Estimates for ideal, clean interfaces

R-3m RbLaS2 (0001) deposited on R-3m Al4C3 (0001) / estimated r2SCAN+rVV10 / interface separation energy 0.22 J/m²
TaN-terminated TaN (10−11) (tungsten carbide type) with a Ta (110) overlayer / estimated r2SCAN+rVV10 (remark: this method has passed no lab check, and failed one on pairs that react) / work of interfacial separation per unit area 5.02 J/m²
P63mc MoN(11-20) on F-43m GaP(110) / estimated r2SCAN+rVV10 (remark: this method failed a lab check: work of separation) / interface separation energy 1.9 J/m²
V-terminated cubic perovskite-structured SrVO3 (001) with a Ta (110) overlayer / estimated r2SCAN+rVV10 (remark: this method has passed no lab check, and failed one on pairs that react) / work of interfacial separation per unit area 3.65 J/m²
P-6m2 NbN(10-10) on R-3m KNdTe2(10-11) / estimated r2SCAN+rVV10 (remark: this method failed a lab check: work of separation) / interface separation energy 0.46 J/m²
P4/mmm NbRu (101) deposited on Pm-3m HfRu (100) / estimated r2SCAN+rVV10 / interface separation energy 5.02 J/m²
R-3c Al2O3 (11-23) deposited on Fm-3m RbI (100) / estimated r2SCAN+rVV10 / interface separation energy 0.74 J/m²
Cmcm Y3Ge4 (001) deposited on P6/mmm NdGa2 (0001) / estimated r2SCAN+rVV10 / interface separation energy 2.14 J/m²